Surrogate-model predictions:

When amorphous Si42Y40U18 oxide is calculated with ML-r²SCAN (remark: a learned potential made the glass), the estimated gap with tail states is 3.13 eV.
We ran ML-r²SCAN on the praseodymium indate(10-14) surface (R-3c, no. 167) (remark: 4f levels left out) and found that its ionization energy is 6.09 eV.
We ran ML-r²SCAN+rVV10 on the Ga2SiSe(100) surface (P-4m2, no. 115) and found that its ionization energy is 5.11 eV.
When non-crystalline S-Se-Si (34 at.% Se and 10 at.% Si, balance S) is calculated with ML-r²SCAN+rVV10 (remark: a learned potential made the glass), the density is 2.74 g/cm³.
When non-crystalline Si-Sc-O (cation ratio Si:Sc = 76:24) is calculated with ML-r²SCAN (remark: a learned potential made the glass), the static dielectric constant is 5.91.
When non-crystalline Y-S-Ti (39 at.% S and 22 at.% Ti, balance Y) is calculated with ML-r²SCAN+rVV10 (remark: a learned potential made the glass), the density is 4.52 g/cm³.
We ran ML-r²SCAN+rVV10 on amorphous Hf80Fe20 oxide (remark: a learned potential made the glass) and found that its Young's modulus is 140 GPa.
When Ti alloyed with Mo (T = 900 K) is calculated with ML-r²SCAN, the free energy of segregation to grain boundaries is -0.41 eV.
When the (10-11) surface of YNi3Sn2 (P-62m) is calculated with ML-r²SCAN, the surface energy is 1.32 J/m².
When non-crystalline Te-Ge-Sn (45 at.% Ge and 2 at.% Sn, balance Te) is calculated with ML-r²SCAN+rVV10 (remark: a learned potential made the glass), the density is 5.56 g/cm³.
When ZrTa3Fe3Co2B8 (P-4, no. 81) is calculated with ML-r²SCAN, the bulk modulus is 261 GPa.
When the Al0.8Nd0.2O0.91N0.39–Si interface is calculated with ML-r²SCAN with hybrid band edges (remark: a learned potential made the glass; this method failed a lab check; 4f levels left out), the electron barrier is 1.36 eV.